# Predictions of a model fitted to DFT (not simulated directly)

Calculations on InFeZnPt in Pmmm with ML-r2SCAN yield a transverse wave speed cT of 1.94 km/s.
Calculations on Ba2AgReO6 in Fm-3m with ML-r2SCAN yield a transverse wave speed cT of 2.06 km/s.
Calculations on NbW2Cr in F-43m with ML-r2SCAN yield a transverse wave speed cT of 2.74 km/s.
Calculations on Sc16Ga4Si8Ru3Rh in P4/mmm with ML-r2SCAN yield a transverse wave speed cT of 3.60 km/s.
Calculations on CaPd5Ga2 in Immm with ML-r2SCAN yield a transverse wave speed cT of 2.24 km/s.
With ML-r2SCAN+rVV10, we obtain for SrZrSe3 in P21/m a transverse wave speed cT of 2.17 km/s.
With ML-r2SCAN+U, we obtain for Ni2FeV3O11 in P21/c a transverse wave speed cT of 3.68 km/s.
With ML-r2SCAN, we obtain for LaAu7Al5 in P-3 a transverse wave speed cT of 1.72 km/s.
With ML-r2SCAN, we obtain for Ni7Ir3Si4 in C2/m a transverse wave speed cT of 2.90 km/s.
With ML-r2SCAN+rVV10, we obtain for Na2Ca7Zn4Cd3Bi14 in Fmm2 a transverse wave speed cT of 1.69 km/s.
Calculations on Te8Si in I4/mmm with ML-r2SCAN yield a transverse wave speed cT of 1.42 km/s.
Calculations on MgCo(SO4)2 in C2/m with ML-r2SCAN+U yield a transverse wave speed cT of 3.71 km/s.
Calculations on ErRuSi2 in Pnma with ML-r2SCAN yield a transverse wave speed cT of 3.16 km/s.
With ML-r2SCAN, we obtain for LiSc2Zn4Al in P4/mmm a transverse wave speed cT of 3.20 km/s.
Calculations on TiCoTeZn in I-4m2 with ML-r2SCAN yield a transverse wave speed cT of 2.25 km/s.
With ML-r2SCAN+rVV10, we obtain for Ta4H2C15S3 in P-62m a transverse wave speed cT of 3.31 km/s.
Calculations on BaHgAsF in P4/nmm with ML-r2SCAN yield a transverse wave speed cT of 1.83 km/s.
Calculations on SrAg3 in P63/mmc with ML-r2SCAN yield a transverse wave speed cT of 1.61 km/s.
With ML-r2SCAN, we obtain for ScNi2Cu4 in I4/mmm a transverse wave speed cT of 2.71 km/s.
Calculations on Ba28ZnSn8P30 in Imma with ML-r2SCAN+rVV10 yield a transverse wave speed cT of 2.22 km/s.
With ML-r2SCAN, we obtain for Co3Si2Ag3P2N12 in P-3m1 a transverse wave speed cT of 3.51 km/s.
With ML-r2SCAN, we obtain for Sc4Pt3Sn in R-3m a transverse wave speed cT of 1.80 km/s.
With ML-r2SCAN, we obtain for HfZn4Mn2 in Cmmm a transverse wave speed cT of 2.50 km/s.
With ML-r2SCAN, we obtain for Ti4Ni3Pd2 in C2/m a transverse wave speed cT of 2.46 km/s.